Estimated by a model fitted to DFT

| Compound | Symmetry | System | Method | Result |
|---|---|---|---|---|
| diamond-cubic Ge | No. 227 | pair made of substitutional Te and vanadium at an interstitial site | estimated HSE06 | complex binding energy ((Te_Ge–vanadium_i)^3+ formed from Te_Ge^2+ + vanadium_i^+, positive = bound) -0.29 eV |
| theta-Al2O3 | - | Li–Li defect pair (Li_Al–Li_i) | ML-predicted HSE06 | complex binding energy ((Li_Al–Li_i)^+ formed from Li_Al^0 + Li_i^+, positive = bound) 0.67 eV |
| zinc-blende SiGe | - | Sn–Cu defect pair (Sn_Ge–Cu_i), ordered alloy phase | surrogate HSE06 | complex binding energy ((Sn_Ge–Cu_i)^- formed from Sn_Ge^0 + Cu_i^-, positive = bound) 0.12 eV |
| zinc-blende AlAs | F-43m | B on Al's site next to Fe on Al's site | ML-predicted HSE06 | complex binding energy (neutral pair from neutral constituents, positive = bound) 0.08 eV |
| HfSiO4 | I41/amd | Al on Si's site next to S on O's site | estimated HSE06 | complex binding energy (Fermi energy at mid-gap, positive = bound) 0.06 eV |
| wurtzite ZnO | P63mc | Ag on Zn's site next to As on O's site | ML-predicted HSE06 | complex binding energy ((Ag_Zn–As_O)^- formed from Ag_Zn^- + As_O^0, positive = bound) 0.59 eV |
| HfO2 | No. 29 | As–Zr defect pair (As_Hf–Zr_Hf) | estimated HSE06 | complex binding energy ((As_Hf–Zr_Hf)^3- formed from As_Hf^3- + Zr_Hf^0, positive = bound) 0.15 eV |
| 4H-SiC | - | Ti–Be defect pair (Ti_Si–Be_i) | ML-estimated HSE06 | complex binding energy (Fermi energy at mid-gap, positive = bound) 0.77 eV |
| HfZrO4 | Pc | C on Hf's site next to Ti on Hf's site, an ordered alloy | estimated HSE06 | complex binding energy ((C_Hf–Ti_Hf)^- formed from C_Hf^0 + Ti_Hf^-, positive = bound) 0.39 eV |
| 2H-WS2 | P63/mmc | vacancy of W next to interstitial Li | ML-HSE06 | complex binding energy ((Vac_W–Li_i)^0 formed from Vac_W^- + Li_i^+, positive = bound) 0.86 eV |
| α-quartz SiO2 | P3221 | interstitial Li next to interstitial Na | ML-HSE06 | complex binding energy (neutral pair from neutral constituents, positive = bound) 3.48 eV |
| Si-I | - | Li–Cl defect pair (Li_Si–Cl_i) | ML-estimated HSE06 | complex binding energy (neutral pair from neutral constituents, positive = bound) 2.57 eV |
| wurtzite AlN | No. 186 | Mo–vacancy defect pair (Mo_Al–Vac_Al) | ML-predicted HSE06 | complex binding energy ((Mo_Al–Vac_Al)^2- formed from Mo_Al^+ + Vac_Al^3-, positive = bound) 2.16 eV |
| bixbyite Y2O3 | - | B–La defect pair (B_Y–La_Y) | ML-predicted HSE06 | complex binding energy (neutral pair from neutral constituents, positive = bound) 0.37 eV |
| 2H-MoS2 | - | Ta–F defect pair (Ta_Mo–F_i) | surrogate HSE06 | complex binding energy (Fermi energy at the conduction band edge, positive = bound) -0.32 eV |
| bixbyite In2O3 | No. 206 | Mg–Na defect pair (Mg_In–Na_In) | ML-predicted HSE06 | complex binding energy ((Mg_In–Na_In)^0 formed from Mg_In^0 + Na_In^0, positive = bound) 1.22 eV |